Calculated results with some random noise added

approximate HSE06 run on antiferrodistortive SrTiO3, Sc on the Ti site beside substitutional Sc on the Ti sublattice (remark: sensitive to the host's soft mode; the perfect host can distort, which the reference lacks) finished: (0/-2) level measured from the valence band maximum = 0.76 eV
approximate r2SCAN run on InGaZnO4 (space group P2/m), H(i)(+1), ordered crystalline finished: diffusion barrier (along [0 1 0]) = 0.54 eV
approximate HSE06 run on α-Al2O3, nearest-neighbour configuration of Zr on the Al sublattice and one H atom in an interstitial position finished: association energy for Zr_Al(+1) + H_i(+1) → Zr_Al–H_i(+2) = -0.37 eV
approximate HSE06 run on rock-salt MgO, O monovacancy and an empty Mg lattice site side by side finished: E_B (neutral) = 7.42 eV
approximate HSE06 run on monoclinic HfO2, nearest-neighbour pair of the La-on-Hf substitution and the In_Hf substitutional defect (remark: the host may rearrange around In_Hf–La_Hf(0)) finished: thermodynamic 0/-2 level above the valence band = 1.53 eV
approximate HSE06 run on β-Ga2O3, Li substituting for Ga in the first coordination shell of the Cl-on-O substitution finished: fixed-charge binding energy (q = +1) = 0.96 eV
approximate HSE06 run on wurtzite AlN, first-neighbour pair formed by the Y-on-Al substitution and substitutional S on the N site finished: reaction energy gain for S_N(0) + Y_Al(0) → S_N–Y_Al(0) = 0.11 eV
approximate HSE06 run on anatase TiO2 (space group I41/amd), nearest-neighbour pair of Y occupying one Ti site and the N_O substitutional defect finished: binding energy in the neutral charge state = 1.71 eV
approximate HSE06 run on c-Si, vacancy of Si next to interstitial Li (remark: the atom fills the vacancy) finished: E(+1/0) − E_VBM = -0.47 eV
approximate r2SCAN run on CaF2, Cd_Ca–V_Ca pair in the -2 charge state, fluorite-type finished: energy barrier for diffusion (excluding formation) (in all three dimensions) = 2.24 eV
approximate HSE06 run on α-quartz SiO2, complex of Ge on the Si site and a missing O atom finished: complex binding energy with E_F at mid-gap = 1.43 eV
approximate HSE06 run on monoclinic ZrO2 (space group P21/c), nearest-neighbor pair of a hydrogen atom at an interstitial site and a hydrogen interstitial finished: energy gain upon H_i(-1) + H_i(+1) → H_i–H_i(0) = 0.98 eV
approximate r2SCAN run on rock-salt ZrN, Cr(Zr) diffusing via V(Zr) (remark: The lowest form has the vacancy as far from the guest as the definition allows, so they may repel, and be kept together only by the definition) finished: migration energy (in all three dimensions) = 3.6 eV
approximate HSE06 run on SiGe, ordered as zinc blende (the real alloy is random), extra, interstitial O atom beside a F interstitial finished: thermodynamic +1/-1 level above the valence band = 0.36 eV
approximate HSE06 run on 4H-SiC (space group P63mc), Ti at a Si site beside an O atom occupying a C site finished: binding energy (positive if they attract) (O_C(0) + Ti_Si(-1) → O_C–Ti_Si(-1)) = 2.28 eV
approximate HSE06 run on bixbyite In2O3, Mg on In's site next to Sn on In's site finished: Fermi-level-dependent binding energy at the conduction band's bottom = 0.33 eV